Estimated by a model fitted to DFT

| formula | system | theory | remark | -2/-3 level below the conduction band minimum [eV] |
|---|---|---|---|---|
| polar orthorhombic HfO2 | empty Hf lattice site directly beside Fe at a site normally held by Hf | ML-predicted HSE06 | shallow levels aren't counted | 3.96 |